Machine-learning estimates, not calculations

HfZrO4 [Pc], Re_Hf substitutional defect adjacent to one La atom in place of a host Zr atom, an ordered alloy by surrogate HSE06 -> binding energy (positive if they attract) (La_Zr(-1) + Re_Hf(+1) → La_Zr–Re_Hf(0)) 0.35 eV
monoclinic HfO2, Ba_Hf-Sr_Hf complex by surrogate HSE06 -> binding energy of the neutral pair 1.71 eV
4H-SiC [P63mc], nearest-neighbor pair of Ti replacing a Si atom and Al at a C site by ML-estimated HSE06 -> pair binding energy (Al_C(0) + Ti_Si(0) → Al_C–Ti_Si(0)) 0.6 eV
silicon, complex of Ag in place of one Si atom and B at a Si site by estimated HSE06 -> binding energy for Ag_Si(0) + B_Si(-1) → Ag_Si–B_Si(-1) 0.27 eV